Approximate values from a learned model (not calculations).

Within ML-HSE06 + SOC, the InP0.75As0.25/Al0.625In0.375P interface, (001) orientation, at the in-plane lattice constant of In0.3125Al0.6875As0.9375P0.0625 (remark: this method failed a lab check) is found to have a barrier height for electrons going from InAs0.25P0.75 to In0.375Al0.625P of 0.35 eV.

Within ML-HSE06 + SOC, the MgS0.75Se0.0625Te0.1875/Ga0.0625In0.9375P interface, (001) orientation, at the in-plane lattice constant of InP (remark: this method failed a lab check) is found to have a barrier height for holes going from MgS0.75Se0.0625Te0.1875 to In0.9375Ga0.0625P of -0.89 eV.

VW7 (R-3m, #166) was studied in ML-r²SCAN, where its bulk modulus equals 304 GPa.

Within ML-r2SCAN+rVV10, a-Ti0.6Mg0.2La0.13Ca0.07Ox (remark: a learned potential made the glass) is found to have a formation energy relative to the pure elements of -3.36 eV/atom.

MgW4N4 (I4/m, #87) was studied in ML-r²SCAN, where its bulk modulus equals 295 GPa.

Within ML-r2SCAN+rVV10, a-Al0.74Ba0.26Ox (remark: a learned potential made the glass) is found to have a Young's modulus of 83 GPa.

Within ML-RPBE, the (112) surface of PtNi3 (I4/mmm) is found to have an energy of carbon adsorption with the revised Perdew–Burke–Ernzerhof (RPBE) functional of 2.26 eV.

SrCaZnGa3Si3P (Pm, #6) was studied in ML-r²SCAN, where its estimated Eg equals 0.00 eV.

Within ML-r²SCAN, the (10-12) surface of Sr2CaO3S6Sb6 (P3m1, #156) is found to have a surface energy γ of 0.33 J/m².

Within ML-r²SCAN, CrO(VO4) (Pnma, #62) is found to have a modulus of rigidity (G) of 31.9 GPa.

Zr5Si3 (P63/mcm, #193) was studied in ML-r²SCAN (remark: without LO-TO splitting), where its top zone-centre optical mode equals 372 1/cm.

Within ML-r2SCAN+rVV10, a-Si0.611C0.389:H (10 at.% H, 2.591 g/cc) (remark: a learned potential made the glass) is found to have a Young's modulus of 200 GPa.

Ba4AlSe5 (P-1, #2) was studied in ML-r2SCAN+rVV10, where its hole mass equals 3.9 mₑ.

Within ML-r2SCAN and r2SCAN+rVV10, Mg8Se7S (Pm, #6) is found to have an optical permittivity ε_opt of 4.21.

Within ML-r2SCAN with HSE06 band edges, Rh2Si on diamond(110) (remark: this method failed a lab check) is found to have an electron Schottky barrier of 4.32 eV.

Within ML-r²SCAN, Nb on ZnS(001) is found to have an interfacial energy per unit area (γ_int) of -0.11 J/m².

Within ML-r²SCAN, Ta4Mg2N (Fd-3m) is found to have a bulk modulus of 169 GPa.

a-Ag–Ge–Se–S (8 at.% Ag, 17 at.% Ge, 29 at.% Se and 46 at.% S) was studied in ML-r2SCAN+rVV10 (remark: a learned potential made the glass), where its ρ equals 3.68 g/cc.

Within ML-r²SCAN, amorphous Si62C19H19 at 2.281 g/cm³ (remark: a learned potential made the glass) is found to have a static relative permittivity of 14.0.

Within an ML model of a dielectric-dependent hybrid + SOC, Ba0.5Pb0.5Hf0.75Ti0.25O3/Sr0.5Pb0.5TiO3 on KTaO3(001) (remark: this method failed a lab check) is found to have a barrier height for electrons going from Ba0.5Pb0.5Hf0.75Ti0.25O3 to Sr0.5Pb0.5TiO3 of -0.75 eV.

Within ML-r²SCAN, ZnMgS2 (I-42d, #122) (300 K) is found to have an isotopically pure lattice thermal conductivity of 15.6 W/(m K).

BL V3IrTe8 was studied in ML-r2SCAN+rVV10 (remark: this method failed a lab check), where its W_sep equals 0.384 J/m².

MgIn4 (Cmmm, #65) was studied in ML-r²SCAN, where its bulk modulus equals 42.4 GPa.

LaPt5 on diamond(111) was studied in ML-r2SCAN with HSE06 band edges (remark: this method failed a lab check), where its electron Schottky barrier equals 4.15 eV.